Learned estimates of DFT results for materials that may not exist (not first-principles results).

TlSiPO₆ (No. 2) / ML-HSE / predicted band gap 3.44 eV
Ba₃Sb₂P₄ (No. 2) / ML-HSEsol / predicted band gap 0.85 eV
CsKLaGdO₄ (No. 164) / ML-HSE / predicted band gap 4.48 eV
TlHg₅V₃O₁₃ (No. 2) / ML-HSE / predicted band gap 3.03 eV
AgPbRhF₆ (No. 102) / ML-GW (G0W0@r2SCAN) / predicted band gap 4.19 eV
FrTlPdBr₄ (No. 47) / ML-HSE / predicted band gap 2.41 eV
Ag₂Zn₂SiO₅ (No. 173) / ML-HSE / predicted band gap 2.02 eV
PdGaIn (No. 216) / ML-HSE / predicted band gap 0.00 eV
NaReH2Cl8 (P-1) / ML-HSE / predicted band gap 1.01 eV
Li₂Be₁₁S₁₂ (No. 164) / ML-HSE / predicted band gap 3.40 eV
Li₃Zr₂Ta₃O₁₃ (No. 2) / ML-HSE / predicted band gap 5.37 eV
Nb₅Te₈ (No. 12) / ML-HSE / predicted band gap 0.00 eV
Cu₃POGe₃ (No. 8) / ML-HSE / predicted band gap 0.00 eV
Mg₃Be₄Ag₂GeSe₁₀ (No. 160) / ML-G0W0@HSE06 with spin-orbit coupling / predicted band gap 0.97 eV
Y₄ScN₄F₂ (No. 164) / ML-HSE / predicted band gap 0.00 eV
K₂NaWF₆ (No. 225) / ML-HSE / predicted band gap 3.13 eV